# Neural-network predictions for real and hypothetical materials (not first-principles results)

1. Pd6Au5Zn (Cmmm), (010) surface: ML-DFT-r2SCAN electron work function 5.20 eV
2. YRh3 (R-3m), (0001) surface: ML-DFT-r2SCAN electron work function 2.93 eV
3. MnGa2Ge(111) slab (P42/mnm): ML-DFT-r2SCAN electron work function 4.30 eV
4. MgPtRh(131) slab (Cmcm): ML-DFT-r2SCAN electron work function 4.52 eV
5. Sc2Ge3Ga9(010) slab (C2/c): ML-DFT-r2SCAN electron work function 4.36 eV
6. SrIrCd(010) slab (P21/c): ML-DFT-r2SCAN electron work function 3.19 eV
7. Al3Cr6NiPd2(30-31) slab (P63/mmc): ML-DFT-r2SCAN electron work function 4.25 eV
8. Sc3Cr2Si3(110) slab (Pnma): ML-DFT-r2SCAN electron work function 3.58 eV